Crystal & Method & Remark & Electron injection barrier [eV] \\
\hline
single-layer phosphorene/PdTe2 interface & ML-r2SCAN+rVV10 with HSE06 band edges & this method failed a lab check & 0.8 \\
monolayer GaSe on Ru(0001) & ML-r2SCAN+rVV10 with HSE06 band edges & this method failed a lab check & 0.9 \\
single-layer ZrS3/Ag(100) interface & ML-r2SCAN+rVV10 with HSE06 band edges & this method failed a lab check & 0.1 \\
single-layer Sb2Te3/Pd(100) interface & ML-r2SCAN+rVV10 with HSE06 band edges & this method failed a lab check & 0.0 \\
monolayer BiOBr on Sb(01-12) & ML-r2SCAN+rVV10 with HSE06 band edges & this method failed a lab check & -0.3 \\
single-layer ZrS3/TaN(100) interface & ML-r2SCAN+rVV10 with HSE06 band edges & this method failed a lab check & 0.1 \\
single-layer ZrNCl/Ir(111) interface & ML-r2SCAN+rVV10 with HSE06 band edges & this method failed a lab check & 0.5 \\
monolayer SnSe on HfTe2 & ML-r2SCAN+rVV10 with HSE06 band edges & this method failed a lab check & 1.4 \\
single-layer ZrS2/PtTe interface & ML-r2SCAN+rVV10 with HSE06 band edges & this method failed a lab check & 0.3 \\
single-layer Bi2Se3/Sb(01-12) interface & ML-r2SCAN+rVV10 with HSE06 band edges & this method failed a lab check & -0.7 \\
single-layer MoS2/Mo(111) interface & ML-r2SCAN+rVV10 with HSE06 band edges & this method failed a lab check & 0.7 \\
single-layer ZrNCl/Cu(110) interface & ML-r2SCAN+rVV10 with HSE06 band edges & this method failed a lab check & 0.1 \\
single-layer α-In2Se3 (tetrahedral In down)/Ti(10-10) interface & ML-r2SCAN+rVV10 with HSE06 band edges & this method failed a lab check & 0.4 \\
single-layer BiOCl/Mo(110) interface & ML-r2SCAN+rVV10 with HSE06 band edges & this method failed a lab check & -0.4 \\
monolayer GeS on NbS2 & ML-r2SCAN+rVV10 with HSE06 band edges & this method failed a lab check & 2.2 \\
single-layer BiOCl/Ga(010) interface & ML-r2SCAN+rVV10 with HSE06 band edges & this method failed a lab check & -0.2 \\
single-layer MoSi2N4/NbC(100) interface & ML-r2SCAN+rVV10 with HSE06 band edges & this method failed a lab check & 0.0 \\
single-layer h-BN/TiN(110) interface & ML-r2SCAN+rVV10 with HSE06 band edges & this method failed a lab check & 1.4 \\
single-layer ZrNCl/Pt(110) interface & ML-r2SCAN+rVV10 with HSE06 band edges & this method failed a lab check & 0.2 \\
single-layer ZrSe3/NiSi2(110) interface & ML-r2SCAN+rVV10 with HSE06 band edges & this method failed a lab check & 0.4 \\
single-layer PtS2/ZrSiS interface & ML-r2SCAN+rVV10 with HSE06 band edges & this method failed a lab check & 0.7 \\
single-layer SnSe/Ni(100) interface & ML-r2SCAN+rVV10 with HSE06 band edges & this method failed a lab check & 0.5 \\
monolayer arsenene on TaSe2 & ML-r2SCAN+rVV10 with HSE06 band edges & this method failed a lab check & 1.7 \\
single-layer ZrS3/IrTe2 interface & ML-r2SCAN+rVV10 with HSE06 band edges & this method failed a lab check & 0.4 \\